{"formula": "amorphous W72N14Ni14", "xc": "ML-DFT (r2SCAN)", "remark": "a learned potential made the glass", "density [g/cm³]": 16.5}
{"formula": "amorphous Al38Si33Mg29 oxide", "xc": "ML-r²SCAN+rVV10", "remark": "a learned potential made the glass", "density [g/cm³]": 2.8}
{"formula": "amorphous Hf81Li19 oxynitride with 52% N", "xc": "ML-r²SCAN+rVV10", "remark": "a learned potential made the glass", "density [g/cm³]": 9.3}
{"formula": "a-Hf0.86Lu0.14O1.006N0.616", "xc": "ML-r²SCAN+rVV10", "remark": "a learned potential made the glass", "density [g/cm³]": 10.0}
{"formula": "a-(SiO2)0.693(Nb2O5)0.261(Li2O)0.046", "xc": "ML-r²SCAN+rVV10", "remark": "a learned potential made the glass", "density [g/cm³]": 3.1}
{"formula": "a-(Ta2O5)0.835(BaO)0.165", "xc": "ML-r²SCAN+rVV10", "remark": "a learned potential made the glass", "density [g/cm³]": 7.4}
{"formula": "amorphous Hf32P6Se48Al14", "xc": "ML-r²SCAN+rVV10", "remark": "a learned potential made the glass", "density [g/cm³]": 7.8}
{"formula": "a-Ag29Te53S18 (at.%)", "xc": "ML-r²SCAN+rVV10", "remark": "a learned potential made the glass", "density [g/cm³]": 6.4}
{"formula": "a-(WO3)0.649(La2O3)0.203(Bi2O3)0.149", "xc": "ML-r²SCAN+rVV10", "remark": "a learned potential made the glass", "density [g/cm³]": 6.7}
{"formula": "a-HfO0.211N1.193", "xc": "ML-r²SCAN+rVV10", "remark": "a learned potential made the glass", "density [g/cm³]": 10.4}
{"formula": "a-(La2O3)0.187(ZrO2)0.374(HfO2)0.335(Al2O3)0.103", "xc": "ML-r²SCAN+rVV10", "remark": "a learned potential made the glass", "density [g/cm³]": 6.5}
{"formula": "amorphous Sn51In33Al16 oxide", "xc": "ML-r²SCAN+rVV10", "remark": "a learned potential made the glass", "density [g/cm³]": 6.3}
{"formula": "a-Si0.62B0.38O0.494N0.878", "xc": "ML-r²SCAN+rVV10", "remark": "a learned potential made the glass", "density [g/cm³]": 2.5}
{"formula": "amorphous Hf75La18Ti7 oxide", "xc": "ML-r²SCAN+rVV10", "remark": "a learned potential made the glass", "density [g/cm³]": 8.5}
{"formula": "a-(TiO2)0.628(Al2O3)0.163(HfO2)0.209", "xc": "ML-r²SCAN+rVV10", "remark": "a learned potential made the glass", "density [g/cm³]": 4.9}
{"formula": "amorphous Si76Al24 oxynitride with 47% N", "xc": "ML-r²SCAN+rVV10", "remark": "a learned potential made the glass", "density [g/cm³]": 2.8}